Estimates, from a fitted model

Columns: ML-estimated static dielectric constant; ML-estimated Debye temperature [K]; ML-estimated highest optical phonon frequency [cm⁻¹]; ML-estimated room-temperature thermal conductivity [W/(m K)]
SCl2O6, 4.7, 190, 1286, 2.2
Mg$_2$CoGe$_2$O$_7$, 9, 547, 828, 4.3
Ba0.1Ca0.9As2O6, 10, 531, 766, 7.6
NiCH$_{10}$O$_8$, 5.1, 440, 3736, 1.8
NdHfNbO6, 28, 426, 842, 2.2
CsSb(WO$_4$)$_2$, 27, 240, 1016, 1.3
La3Dy2As2P3, 24, 305, 276, 1.8
TmScS3 [Pnma], 21, 316, 356, 1.6
SrCu$_2$WO$_6$, 17, 357, 895, 2.0
SrSiSnO4.2Li0.8, 12, 371, 930, 2.0
Sr5NbP3O15, 10, 424, 1151, 1.7
O7Pd2Sr2Zn, 12, 372, 627, 2.1
Ag$_{0.94}$Na$_{0.06}$Cl, 11, 154, 169, 0.49
Ba$_{1.85}$Ca$_{0.15}$LaPNd$_{0.016}$O$_{6.032}$, 17, 369, 971, 1.7
NaGdLi$_2$Se$_2$O$_9$, 9, 367, 922, 1.9
KRbIBr, 5.0, 128, 116, 1.4
Na$_2$CaTa$_2$O$_7$, 38, 462, 867, 1.9
Zn$_2$O, 11, 291, 467, 8
Ti$_2$B$_2$S$_2$O$_5$, 12, 404, 1306, 5.1
EuCrS$_3$, 17, 330, 368, 2.0
Li3TaB0.076Te0.7O3.415, 11, 307, 981, 2.0
ScTaTiO$_6$, 40, 576, 868, 4.8
BaZrSi$_{2.76}$Sn$_{0.24}$O$_9$, 8, 505, 1086, 2.4
Ti$_{0.94}$Sn$_{0.06}$S$_2$, 90, 324, 376, 4.4